Approximate values from a learned model for materials that may not exist

| Crystal | Functional | Remark | Result |
|---|---|---|---|
| amorphous gallium titanium oxynitride (Ti/(Ga+Ti) = 0.05, N/(N+O) = 0.23) | ML-HSE06 | a learned potential made the glass | predicted band gap Eg including band-tail states 3.31 eV |
| a-Se₀.₆₅Ge₀.₁₆Si₀.₁As₀.₀₉ | ML-HSE06 | a learned potential made the glass | predicted electronic gap not counting tail states 2.42 eV |
| a-S₀.₅₈As₀.₂₉Sb₀.₀₈Ga₀.₀₅ | ML-r²SCAN+D3 | a learned potential made the glass | predicted electronic gap not counting tail states 1.90 eV |
| amorphous Si41Y36Al23 oxynitride with 17% N | ML-HSE06 | a learned potential made the glass | predicted band gap Eg including band-tail states 4.65 eV |
| a-Se₀.₄₅Te₀.₂₆S₀.₁₅Sb₀.₁₄ | ML-HSE06 | a learned potential made the glass | predicted electronic gap not counting tail states 1.49 eV |
| a-Y₀.₅Al₀.₂₉Sc₀.₂₁O₁.₅ | ML-r2SCAN | a learned potential made the glass | predicted band gap Eg including band-tail states 4.15 eV |
| a-Sc₀.₅₈Si₀.₃₆Al₀.₀₆O₁.₆₈ | ML-r2SCAN | a learned potential made the glass | predicted band gap Eg including band-tail states 4.27 eV |
| a-Te₀.₇Sb₀.₂₆Ga₀.₀₄ | ML-HSE06 | a learned potential made the glass | predicted electronic gap not counting tail states 1.15 eV |
| a-Ta₀.₆₄Al₀.₁₈La₀.₁₈O₂.₁₄ | ML-HSE06 | a learned potential made the glass | predicted band gap Eg including band-tail states 4.88 eV |
| a-Ge₀.₄₆As₀.₁₉Se₀.₁₄S₀.₁₄Si₀.₀₇ | ML-HSE06 | a learned potential made the glass | predicted electronic gap not counting tail states 1.65 eV |
| a-Al₀.₆₈Si₀.₂₆Y₀.₀₆O₁.₆₃ | ML-HSE06 | a learned potential made the glass | predicted band gap Eg including band-tail states 5.50 eV |
| amorphous Ge14Li17Te69 | ML-r²SCAN+D3 | a learned potential made the glass | predicted electronic gap not counting tail states 1.09 eV |
| amorphous Ti45Sc31Si18Ta6 oxide | ML-r2SCAN | a learned potential made the glass | predicted band gap Eg including band-tail states 3.13 eV |
| amorphous Si47Al37La16 oxynitride with 13% N | ML-HSE06 | a learned potential made the glass | predicted band gap Eg including band-tail states 4.69 eV |
| amorphous Ge32As19Si20Se23S6 | ML-r²SCAN+D3 | a learned potential made the glass | predicted electronic gap not counting tail states 1.40 eV |
| a-Se₀.₆₁Ge₀.₂₆Sb₀.₁₃ | ML-HSE06 | a learned potential made the glass | predicted electronic gap not counting tail states 2.10 eV |